Estimated by a model fitted to DFT

formula, space group, case, method, remark, result
sinoite (disilicon dinitride oxide), -, Ni_Si-Ba_Si complex, estimated HSE06, shallow levels aren't counted, transition level ε(+/0) measured from the VBM 0.61 eV
monoclinic zirconium dioxide, P2₁/c, Clᵢ-Cᵢ complex, ML-HSE06, -, E_bind for neutral defects (positive if bound) 0.84 eV
monoclinic hafnia, -, Niᵢ-Te_O complex, ML-predicted HSE06, -, E_bind for Te_O[2+] + Niᵢ[2+] -> (Te_O-Niᵢ)[4+] (positive if bound) -0.21 eV
tetragonal rutile tin dioxide, -, Zn_Sn-Se_O complex, ML-HSE06, -, E_bind for Se_O[0] + Zn_Sn[2-] -> (Se_O-Zn_Sn)[2-] (positive if bound) 0.68 eV
diamond cubic silicon, -, Se_Si-Mg_Si complex, surrogate HSE06, -, E_bind for Fermi level in the middle of the gap (positive if bound) 2.58 eV
rhombohedral LAO, -, v_Al-v_Al complex, surrogate HSE06, -, E_bind for v_Al[3-] + v_Al[-] -> (v_Al-v_Al)[4-] (positive if bound) 0.05 eV
alpha-germanium, -, N_Ge-Li_Ge complex, ML-predicted HSE06, -, E_bind for Li_Ge[-] + N_Ge[+] -> (Li_Ge-N_Ge)[0] (positive if bound) 1.92 eV
alpha-tin monoxide, -, C_O-Ag_Sn complex, surrogate HSE06, -, E_bind for Ag_Sn[-] + C_O[0] -> (Ag_Sn-C_O)[-] (positive if bound) 0.22 eV
wurtzite gallium nitride, P6₃mc, Ba_Ga-Al_Ga complex, estimated HSE06, -, E_bind for Fermi level at the valence band maximum (positive if bound) 0.22 eV
rutile germania, -, Si_Ge-C_O complex, ML-HSE06, -, E_bind for Fermi level at the conduction band minimum (positive if bound) -0.15 eV
CuAu-I ordered In₀.₅Ga₀.₅As, P4̄m2, "Gaᵢ-Mo_In complex, ordered alloy structure", ML-estimated HSE06, -, E_bind for neutral defects (positive if bound) 0.77 eV
zinc-blende cadmium telluride, F4̄3m, "manganese interstitial migration, net charge 0", ML-estimated HSE06, -, migration barrier 0.42 eV
hexagonal lanthana, -, Nᵢ-Si_La complex, ML-predicted HSE06, shallow levels aren't counted, transition level ε(2+/0) measured from the VBM 2.44 eV
4H-silicon carbide, P6₃mc, P_Si-N_Si complex, estimated HSE06, shallow levels aren't counted, transition level ε(2+/+) measured from the VBM 1.31 eV
bixbyite indium(III) oxide, -, Mo_In-Mo_In complex, surrogate HSE06, -, E_bind for Mo_In[2+] + Mo_In[2+] -> (Mo_In-Mo_In)[4+] (positive if bound) -1.11 eV
wurtzite AlN, P63mc, Re on Al's site next to interstitial K, surrogate HSE06, -, E_bind for Re_Al[3+] + Kᵢ[+] -> (Re_Al-Kᵢ)[4+] (positive if bound) -1.35 eV
IGZO (InGaZnO₄), P2/m, "Liᵢ-Fe_Zn complex, ordered alloy structure", surrogate HSE06, -, E_bind for Fe_Zn[0] + Liᵢ[+] -> (Fe_Zn-Liᵢ)[+] (positive if bound) 0.1 eV
hexagonal boron nitride, P6₃/mmc, "ruthenium interstitial migration, doubly positive", estimated r2SCAN, -, migration barrier 0.77 eV
hafnium silicate (HfSiO₄), I4₁/amd, S_O-Ge_Si complex, ML-predicted HSE06, shallow levels aren't counted, transition level ε(0/2-) measured from the VBM 5.67 eV
beta-gallium(III) oxide, C2/m, P_Ga-Mo_Ga complex, ML-estimated HSE06, -, E_bind for Mo_Ga[0] + P_Ga[2+] -> (Mo_Ga-P_Ga)[2+] (positive if bound) 0.14 eV
beta-Si3N4, P63/m, La on Si's site next to a vacancy of N, ML-estimated HSE06, -, E_bind for neutral defects (positive if bound) 5 eV
α-quartz SiO2, P3221, As on Si's site next to Lu on Si's site, ML-HSE06, -, E_bind for As_Si[+] + Lu_Si[-] -> (As_Si-Lu_Si)[0] (positive if bound) 1.49 eV
diamond (carbon), -, lattice vacancy paired with a substitutional vanadium dopant, ML-estimated HSE06, shallow levels aren't counted, transition level ε(+/0) measured from the VBM 0.61 eV
theta-Al2O3, C2/m, C on O's site next to K on Al's site, estimated HSE06, -, E_bind for C_O[-] + K_Al[2-] -> (C_O-K_Al)[3-] (positive if bound) -1.25 eV
2H-tungsten diselenide, -, N_Se-Ca_W complex, estimated HSE06, shallow levels aren't counted, transition level ε(2-/3-) measured from the VBM 1.21 eV
zinc-blende ZnS, F-43m, Ca on Zn's site next to Ti on Zn's site, estimated HSE06, -, E_bind for Fermi level at the valence band maximum (positive if bound) 0.16 eV
molybdenite (molybdenum disulphide), P6₃/mmc, K_Mo-Be_Mo complex, estimated HSE06, -, E_bind for Be_Mo[0] + K_Mo[0] -> (Be_Mo-K_Mo)[0] (positive if bound) 2.46 eV
wurtzite zinc oxide, -, Crᵢ-La_Zn complex, ML-predicted HSE06, -, E_bind for La_Zn[+] + Crᵢ[0] -> (La_Zn-Crᵢ)[+] (positive if bound) 0.18 eV
ordered Hf₀.₅Zr₀.₅O₂, Pc, "Y_Hf-Mn_Hf complex, ordered alloy structure", ML-estimated HSE06, -, E_bind for Mn_Hf[+] + Y_Hf[0] -> (Mn_Hf-Y_Hf)[+] (positive if bound) 0.43 eV
cubic scandia, -, Zr_Sc-Ga_Sc complex, ML-estimated HSE06, shallow levels aren't counted, transition level ε(2+/+) measured from the VBM 0.16 eV